Estimates, from a fitted model

Columns: ML-estimated E_g [electron volts]; ML-estimated ΔH_f [eV/atom]
K₂SeI₆ = 1.32, -0.69
K₃.₉₆Rb₀.₀₄CaSe₄HO₀.₅ = 2.32, -1.31
K₄Tm₉Bi₄S₁₂ = 1.15, -1.82
Ag₃Sm₂KTe₅ = 1.17, -0.99
Nb₂BaRb₂S₁₁ = 2.08, -1.12
AgNa₂TaS₄ = 2.77, -1.03
W₂BaP₂O₁₁ = 1.82, -2.52
LaFe₀.₂Mn₀.₈PO (space group P4/nmm, No. 129) = 0.63, -2.16